Estimates from a network trained on simulations for known or invented materials:

* hexagonal AlBeLa3S7 [P6_3, #173], Zn(Al): ML-r2SCAN with HSE06 band edges (remark: further charges may be stable) transition level above valence band (0/-1) 0.4 eV
* monoclinic Al3Hf3HgPd15 [Pc, #7]: ML-DFT-r2SCAN bulk modulus 172 GPa
* ScPt/BP(110) contact: ML-DFT-r2SCAN interface energy 1.0 J/m²
* Im-3m Na(100) on Pm-3m CuAu3(100): ML-r2SCAN+rVV10 (remark: this method failed a lab check) work of separation 1.7 J/m²
* tetragonal Ca2O4Ti [I4_1/acd, #142], neutral V(Ti), Ti-rich: ML-DFT-r2SCAN formation energy 14.7 eV
* rhombohedral CoP2Rb4 [R-3m, #166]: ML-r2SCAN+rVV10 mean electron effective mass 1.6 m_e
* NiP on Cd2SeTe(001): ML-r2SCAN with HSE06 band edges (remark: this method failed a lab check) electron barrier 0.2 eV
* orthorhombic Au2La4RhSe6 [Amm2, #38]: ML-r2SCAN+rVV10 estimated band gap 0.0 eV